Calculated results with some random noise added

## wurtzite GaN (space group P63mc), beryllium at a gallium site
approximate HSE06 results
0/-1 level relative to the VBM: 0.72 eV

## monoclinic ZrO2, Cl occupying one O site directly beside a single Ta atom replacing Zr
approximate HSE06 results
+4/+2 ionization level above the VBM: 0.34 eV

## α-quartz SiO2 (space group P3221), substitutional zirconium on the silicon sublattice beside carbon at an oxygen site
approximate HSE06 results
remark: C_O–Zr_Si(+3) has rearranged away from the named sites; C_O–Zr_Si(+3) may not be converged; C_O–Zr_Si(+2) may not be converged
+3/+2 ionization level above the VBM: 0.88 eV

## 4H-SiC, nearest-neighbor pair of an oxygen interstitial and an extra, interstitial carbon atom
approximate HSE06 results
ε(+2/+1) referenced to the valence band edge: 1.09 eV

## molybdenite (MoS2) (space group P63/mmc), C on S's site next to W on Mo's site
approximate HSE06 results
E(0/-1) − E_VBM: 0.26 eV

## InGaZnO4 (space group P2/m), Sn_In-V_Ga complex, an ordered alloy
approximate HSE06 results
remark: Sn_In–v_Ga(+2) can rearrange into a lower defect; the host may rearrange around Sn_In–v_Ga(+2); the host may rearrange around Sn_In–v_Ga(+1)
energy of the +2/+1 transition above the valence band top: 0.15 eV

## zinc-blende ZnTe, Al substituting for Zn
approximate HSE06 results
remark: at or just beyond a band edge in HSE06
location of ε(+1/-1) above the valence band edge: 2.08 eV

## bulk hexagonal BN, Mg occupying one B site with a single Mg atom replacing B as its nearest neighbour
approximate HSE06 results
remark: the host may rearrange around Mg_B–Mg_B(+1); Mg_B–Mg_B can rearrange into a lower defect
+1/0 level, VBM-referenced: 1.15 eV

## sapphire (Al2O3), complex of C replacing an Al atom and Zn on the Al site
approximate HSE06 results
energy of the 0/-1 transition above the valence band top: 5.13 eV

## A-type La2O3, F on O's site next to N on O's site
approximate HSE06 results
remark: the host may rearrange around F_O–N_O(+5); F_O–N_O(+5) may not be converged; F_O–N_O(+3) has rearranged away from the named sites; the host may rearrange around F_O–N_O(+3)
thermodynamic +5/+3 level above the valence band: 1.66 eV

## β-Si3N4, P_Si-V_Si complex
approximate HSE06 results
remark: P_Si–v_Si(-5) may not be converged; P_Si–v_Si can rearrange into a lower defect
ε(-3/-5) referenced to the valence band edge: 4.95 eV

## w-AlN, B on Al's site next to a vacancy of N
approximate HSE06 results
remark: B_Al–v_N can rearrange into a lower defect
E(+1/0) − E_VBM: 4.51 eV